Estimates from a network trained on simulations for real and hypothetical materials (not calculations):

With ML-HSE06 + spin-orbit coupling, we obtain for the GaAsP (P fraction 0.75)/InAlAs (In fraction 0.125) interface (substrate: GaAs(001)) (remark: this method failed a lab check) a conduction band offset (In₀.₁₂₅Al₀.₈₇₅As relative to GaAs₀.₂₅P₀.₇₅) of 0.00 eV.

With ML-HSE06 + spin-orbit coupling, we obtain for the InGaAs (In fraction 0.5)/InAs interface (substrate: InAs(001)) (remark: this method failed a lab check) a conduction band offset (InAs relative to In₀.₅Ga₀.₅As) of -0.09 eV.

Calculations on the InGaP (In fraction 0.625)/Al₀.₅Ga₀.₅As₀.₃₁₂₅Sb₀.₆₈₇₅ interface (substrate: In₀.₂₅Al₀.₇₅As(001)) with ML-HSE06 + spin-orbit coupling (remark: this method failed a lab check) yield a conduction band offset (Al₀.₅Ga₀.₅As₀.₃₁₂₅Sb₀.₆₈₇₅ relative to In₀.₆₂₅Ga₀.₃₇₅P) of 0.41 eV.

Calculations on the Al₀.₂₅Ga₀.₇₅As₀.₆₂₅P₀.₃₇₅/InP interface (substrate: Ge(110)) with ML-HSE06 + spin-orbit coupling (remark: this method failed a lab check) yield a conduction band offset (InP relative to Al₀.₂₅Ga₀.₇₅As₀.₆₂₅P₀.₃₇₅) of -0.44 eV.

Calculations on the AlGaN (Al fraction 0.25)/InAlN (In fraction 0.25) interface (substrate: ZnO(0001)) with ML-HSE06 + spin-orbit coupling (remark: this method failed a lab check) yield a conduction band offset (In₀.₂₅Al₀.₇₅N relative to Al₀.₂₅Ga₀.₇₅N) of -0.11 eV.

With ML-HSE06 + spin-orbit coupling, we obtain for the Hg₀.₁₂₅Zn₀.₈₇₅S₀.₅₆₂₅Te₀.₄₃₇₅/Hg₀.₂₅Zn₀.₁₈₇₅Mg₀.₅₆₂₅S interface (substrate: InP(001)) (remark: this method failed a lab check) a conduction band offset (Hg₀.₂₅Zn₀.₁₈₇₅Mg₀.₅₆₂₅S relative to Hg₀.₁₂₅Zn₀.₈₇₅S₀.₅₆₂₅Te₀.₄₃₇₅) of -0.24 eV.

Calculations on In0.25Al0.75N/In0.1875Al0.8125N on ZnO(10−10) with ML-HSE06 + spin-orbit coupling (remark: this method failed a lab check) yield a conduction band offset (In₀.₁₈₇₅Al₀.₈₁₂₅N relative to In₀.₂₅Al₀.₇₅N) of 0.20 eV.

With ML-HSE06 + spin-orbit coupling, we obtain for In0.25Al0.125Ga0.625As/Si0.03125Ge0.96875 on GaAs(110) (remark: this method failed a lab check) a conduction band offset (Si₀.₀₃₁₂₅Ge₀.₉₆₈₇₅ relative to In₀.₂₅Al₀.₁₂₅Ga₀.₆₂₅As) of 0.03 eV.

Calculations on the GaN/Mg₀.₁₂₅Cd₀.₁₂₅Zn₀.₇₅O interface (substrate: ZnO(101̄0)) with ML-HSE06 + spin-orbit coupling (remark: this method failed a lab check) yield a conduction band offset (Mg₀.₁₂₅Cd₀.₁₂₅Zn₀.₇₅O relative to GaN) of -0.43 eV.

Calculations on the InGaAs (In fraction 0.3125)/Al₀.₁₂₅Ga₀.₈₇₅As₀.₆₂₅Sb₀.₃₇₅ interface (substrate: GaAs(001)) with ML-HSE06 + spin-orbit coupling (remark: this method failed a lab check) yield a conduction band offset (Al₀.₁₂₅Ga₀.₈₇₅As₀.₆₂₅Sb₀.₃₇₅ relative to In₀.₃₁₂₅Ga₀.₆₈₇₅As) of 0.51 eV.

With ML-HSE06 + spin-orbit coupling, we obtain for InP0.4375Sb0.5625/Al0.125Ga0.875As0.1875Sb0.8125 on GaAs(001) (remark: this method failed a lab check) a conduction band offset (Al₀.₁₂₅Ga₀.₈₇₅As₀.₁₈₇₅Sb₀.₈₁₂₅ relative to InP₀.₄₃₇₅Sb₀.₅₆₂₅) of 0.53 eV.

Calculations on the MgSe/GaAsP (P fraction 0.9375) interface (substrate: GaAs(001)) with ML-HSE06 + spin-orbit coupling (remark: this method failed a lab check) yield a conduction band offset (GaAs₀.₀₆₂₅P₀.₉₃₇₅ relative to MgSe) of -0.35 eV.

Calculations on the In₀.₄₃₇₅Ga₀.₅₆₂₅As₀.₈₇₅P₀.₁₂₅/AlGaAs (Al fraction 0.5) interface (substrate: InSb(001)) with ML-HSE06 + spin-orbit coupling (remark: this method failed a lab check) yield a conduction band offset (Al₀.₅Ga₀.₅As relative to In₀.₄₃₇₅Ga₀.₅₆₂₅As₀.₈₇₅P₀.₁₂₅) of 0.47 eV.

Calculations on Zn0.6875Mg0.3125S/Al0.75Ga0.25As0.6875Sb0.3125 on GaAs(001) with ML-HSE06 + spin-orbit coupling (remark: this method failed a lab check) yield a conduction band offset (Al₀.₇₅Ga₀.₂₅As₀.₆₈₇₅Sb₀.₃₁₂₅ relative to Zn₀.₆₈₇₅Mg₀.₃₁₂₅S) of 0.06 eV.

Calculations on the AlGaAs (Al fraction 0.8125)/SiGe (Ge fraction 0.9375) interface (substrate: Si₀.₂₅Ge₀.₇₅(001)) with ML-HSE06 + spin-orbit coupling (remark: this method failed a lab check) yield a conduction band offset (Si₀.₀₆₂₅Ge₀.₉₃₇₅ relative to Al₀.₈₁₂₅Ga₀.₁₈₇₅As) of -0.01 eV.

Calculations on InAs0.875Sb0.125/Al0.125Ga0.875As0.125Sb0.875 on GaSb(001) with ML-HSE06 + spin-orbit coupling (remark: this method failed a lab check) yield a conduction band offset (Al₀.₁₂₅Ga₀.₈₇₅As₀.₁₂₅Sb₀.₈₇₅ relative to InAs₀.₈₇₅Sb₀.₁₂₅) of 0.82 eV.

Calculations on the SiGe (Ge fraction 0.1875)/SiGe (Ge fraction 0.28125) interface (substrate: Si₀.₇₅Ge₀.₂₅(001)) with ML-HSE06 + spin-orbit coupling (remark: this method failed a lab check) yield a conduction band offset (Si₀.₇₁₈₇₅Ge₀.₂₈₁₂₅ relative to Si₀.₈₁₂₅Ge₀.₁₈₇₅) of 0.07 eV.

With ML-HSE06 + spin-orbit coupling, we obtain for the GeSn (Sn fraction 0.0625)/GaAsP (P fraction 0.1875) interface (substrate: InP(001)) (remark: this method failed a lab check) a conduction band offset (GaAs₀.₈₁₂₅P₀.₁₈₇₅ relative to Ge₀.₉₃₇₅Sn₀.₀₆₂₅) of 0.25 eV.

With ML-HSE06 + spin-orbit coupling, we obtain for the Hg₀.₁₂₅Cd₀.₆₈₇₅Mg₀.₁₈₇₅Te/CdTe interface (substrate: Cd₀.₅₆₂₅Mg₀.₄₃₇₅Te(001)) (remark: this method failed a lab check) a conduction band offset (CdTe relative to Hg₀.₁₂₅Cd₀.₆₈₇₅Mg₀.₁₈₇₅Te) of 0.02 eV.

With ML-HSE06 + spin-orbit coupling, we obtain for the InGaAs (In fraction 0.3125)/InAlAs (In fraction 0.6875) interface (substrate: GaSb(001)) (remark: this method failed a lab check) a conduction band offset (In₀.₆₈₇₅Al₀.₃₁₂₅As relative to In₀.₃₁₂₅Ga₀.₆₈₇₅As) of 0.32 eV.

With ML-HSE06 + spin-orbit coupling, we obtain for the GaAsSb (Sb fraction 0.5)/In₀.₅Al₀.₂₅Ga₀.₂₅As interface (substrate: In₀.₈₇₅Al₀.₁₂₅As(001)) (remark: this method failed a lab check) a conduction band offset (In₀.₅Al₀.₂₅Ga₀.₂₅As relative to GaAs₀.₅Sb₀.₅) of -0.14 eV.

With ML-HSE06 + spin-orbit coupling, we obtain for In0.25Al0.5625Ga0.1875As/GaSb on InAs(001) (remark: this method failed a lab check) a conduction band offset (GaSb relative to In₀.₂₅Al₀.₅₆₂₅Ga₀.₁₈₇₅As) of 0.29 eV.

Calculations on the ZnCdSe (Zn fraction 0.6875)/Zn₀.₈₁₂₅Cd₀.₁₈₇₅Se₀.₈₇₅Te₀.₁₂₅ interface (substrate: MgS₀.₄₃₇₅Se₀.₅₆₂₅(001)) with ML-HSE06 + spin-orbit coupling (remark: this method failed a lab check) yield a conduction band offset (Zn₀.₈₁₂₅Cd₀.₁₈₇₅Se₀.₈₇₅Te₀.₁₂₅ relative to Zn₀.₆₈₇₅Cd₀.₃₁₂₅Se) of 0.14 eV.

Calculations on the InGaAs (In fraction 0.0625)/In₀.₁₈₇₅Ga₀.₈₁₂₅As₀.₅Sb₀.₅ interface (substrate: GaAs(110)) with ML-HSE06 + spin-orbit coupling (remark: this method failed a lab check) yield a conduction band offset (In₀.₁₈₇₅Ga₀.₈₁₂₅As₀.₅Sb₀.₅ relative to In₀.₀₆₂₅Ga₀.₉₃₇₅As) of 0.01 eV.

With ML-HSE06 + spin-orbit coupling, we obtain for the Al₀.₇₅Ga₀.₂₅As₀.₆₈₇₅Sb₀.₃₁₂₅/InGaP (In fraction 0.3125) interface (substrate: Al₀.₈₁₂₅Ga₀.₁₈₇₅P(001)) (remark: this method failed a lab check) a conduction band offset (In₀.₃₁₂₅Ga₀.₆₈₇₅P relative to Al₀.₇₅Ga₀.₂₅As₀.₆₈₇₅Sb₀.₃₁₂₅) of 0.42 eV.

With ML-HSE06 + spin-orbit coupling, we obtain for the In₀.₅Al₀.₅As₀.₃₇₅P₀.₆₂₅/Al₀.₆₂₅Ga₀.₃₇₅As₀.₅₆₂₅Sb₀.₄₃₇₅ interface (substrate: InP(001)) (remark: this method failed a lab check) a conduction band offset (Al₀.₆₂₅Ga₀.₃₇₅As₀.₅₆₂₅Sb₀.₄₃₇₅ relative to In₀.₅Al₀.₅As₀.₃₇₅P₀.₆₂₅) of 0.28 eV.

Calculations on the GaAs/In₀.₅Al₀.₅As₀.₃₁₂₅P₀.₆₈₇₅ interface (substrate: InP(001)) with ML-HSE06 + spin-orbit coupling (remark: this method failed a lab check) yield a conduction band offset (In₀.₅Al₀.₅As₀.₃₁₂₅P₀.₆₈₇₅ relative to GaAs) of 0.50 eV.

With ML-HSE06 + spin-orbit coupling, we obtain for In0.4375Ga0.5625Sb/CdS0.4375Se0.5625 on InP(110) (remark: this method failed a lab check) a conduction band offset (CdS₀.₄₃₇₅Se₀.₅₆₂₅ relative to In₀.₄₃₇₅Ga₀.₅₆₂₅Sb) of -0.44 eV.

Calculations on Cd0.125Mg0.875Te/Cd0.375Mg0.625S0.375Te0.625 on CdTe(110) with ML-HSE06 + spin-orbit coupling (remark: this method failed a lab check) yield a conduction band offset (Cd₀.₃₇₅Mg₀.₆₂₅S₀.₃₇₅Te₀.₆₂₅ relative to Cd₀.₁₂₅Mg₀.₈₇₅Te) of -0.83 eV.

Calculations on the MgS/InAlAs (In fraction 0.5) interface (substrate: InAs₀.₉₃₇₅P₀.₀₆₂₅(110)) with ML-HSE06 + spin-orbit coupling (remark: this method failed a lab check) yield a conduction band offset (In₀.₅Al₀.₅As relative to MgS) of -0.60 eV.

With ML-HSE06 + spin-orbit coupling, we obtain for the InGaAs (In fraction 0.375)/Zn₀.₉₃₇₅Mg₀.₀₆₂₅S₀.₃₁₂₅Se₀.₆₈₇₅ interface (substrate: Si₀.₇₅Ge₀.₂₅(001)) (remark: this method failed a lab check) a conduction band offset (Zn₀.₉₃₇₅Mg₀.₀₆₂₅S₀.₃₁₂₅Se₀.₆₈₇₅ relative to In₀.₃₇₅Ga₀.₆₂₅As) of 0.41 eV.

With ML-HSE06 + spin-orbit coupling, we obtain for the InAsP (P fraction 0.5)/GaSb interface (substrate: In₀.₀₆₂₅Ga₀.₉₃₇₅As(001)) (remark: this method failed a lab check) a conduction band offset (GaSb relative to InAs₀.₅P₀.₅) of 0.57 eV.